Estimates, from a fitted model

For each compound: ML-estimated lattice constant a [Å]; ML-estimated formation enthalpy [eV atom⁻¹]; ML-estimated Debye temperature [K]; ML-estimated bulk modulus [GPa]
hexagonal ZrCu5Ge2 (space group P6_3/mmc), 5.163, -0.29, 365, 130
tetragonal NaGaSiSe4 (space group I-4), 6.60, -0.84, 198, 25
cubic Cs2Cd2Se3O12 (space group P2_13), 9.92, -1.28, 236, 32
cubic CaZnCu4 (space group F-43m), 6.79, -0.17, 313, 90
hexagonal ZrCdMo3O12 (space group P6_3/m), 9.30, -2.23, 304, 46
trigonal LiNdMo3O8 (space group P3m1), 5.974, -2.46, 462, 150
TiCo3Ni (space group Pm-3m), 3.716, -0.26, 431, 180
cubic Ba2MnH6 (space group Fm-3m), 7.63, -0.51, 290, 37